Estimates, from a fitted model

Table. ML-estimated bandgap [eV].
CsVS2O7: 2.40
NiBSb: 0.70
Pb0.96SeSn0.04: 0.16
Ca0.9Ba0.1O (Fm-3m): 6.25
PCdBiO5: 3.72
BeCuSbTe3: 0.61
NaYHgSe3 (Cmcm): 2.28
AgCo0.97Mn0.03O2.058: 1.54